| Formula | Symmetry | Method | Predicted band-gap energy [eV] |
|---|---|---|---|
| orthorhombic Nb2Pd6Zn | Fmmm | ML-r2SCAN | 0.0 |